ML-r²SCAN predicts that AgCrO<sub>3</sub>F in P2<sub>1</sub>/m has an ion-clamped dielectric constant of 5.16.